Formula	Space group	Case	Functional	Remark	Result
rubidium cerium mercury telluride (RbCeHgTe3)	Cmcm	-	ML-r2SCAN+rVV10	-	largest spin moment within a sphere 1.08 μB
intermetallic Mn24MoIr3Pt4	I4mm	-	ML-r²SCAN	-	magnetisation 0.155 T
Ag8GeTe6	P1	-	ML-r2SCAN and r2SCAN+rVV10	-	electronic polarisability 70 Å³ per formula unit
zirconium gallium silicide (Zr5Ga2Si)	I4/mcm	-	ML-r²SCAN	probably metallic, and in good metals electrons carry most of the heat	minimum lattice thermal conductivity 0.89 W/(m K)
WB2(0001) with an In(001) overlayer, coincidence cell 2	-	-	ML-r2SCAN+rVV10	-	shortest distance across 2.83 Å
iron palladium antimonide (Fe3PdSb4)	P63/mmc	-	ML-r²SCAN	-	reflectance (550 nm) 54.7 %
intermetallic CaMgAu2Zn	Imm2	-	ML-r²SCAN	-	absorption of a small sphere in water (400 to 700 nm) 28.4 μm²/μm³
BaMgSMn	P2/m	-	ML-r²SCAN	-	sunlight absorbed by an opaque piece 55.0 %
strontium indium phosphide (Sr11InP9)	Iba2	-	ML-HSE	-	predicted band gap with spin-orbit coupling 2.00 eV
AgCaGaS3	Cm	-	ML-r²SCAN	-	density 3.82 g/cm³
rhenium nitride (Re2N)	P-3m1	(10-11) surface	ML-r²SCAN	-	tensile surface stress averaged over directions 3.25 N/m
intermetallic SrSc4In5	P4/mmm	-	ML-r²SCAN	-	hydrostatic bulk modulus 59 GPa
interface between Ca(001) and calcium hexaboride-structured LaB6(111)	-	-	ML-r2SCAN+rVV10	-	spacing 2.10 Å
silver scandium hafnium oxide (Ag2Sc2HfO6)	P-31m	-	ML-r²SCAN	-	total infrared intensity 9444 km/mol
gallium boride (Ga5B3)	I4/mcm	-	ML-r²SCAN	-	Debye temperature of the mean phonon frequency 540 K
lanthanum calcium indium sulfide (LaCaInS3)	Pnma	-	ML-r2SCAN shifted to the HSE06 gap	-	refractive index at 589 nm 2.99